Machine-learning estimates for possibly hypothetical materials (not calculations).

[ML-r²SCAN+rVV10] tetragonal Bi₆O₈Se (space group P4/mmm), T/K = 300: median group velocity of heat-carrying phonons = 1.65 km s⁻¹
[ML-r²SCAN] FrF (space group Fm-3m), at 300 K: median group velocity of heat-carrying phonons = 1.48 km s⁻¹
[ML-r²SCAN+rVV10] orthorhombic BaIn₂Te₄ (space group Cccm), T/K = 300: median group velocity of heat-carrying phonons = 1.38 km s⁻¹
[ML-r²SCAN+rVV10] KLaSe4 (space group P4/nbm), at 300 K: median group velocity of heat-carrying phonons = 1.95 km s⁻¹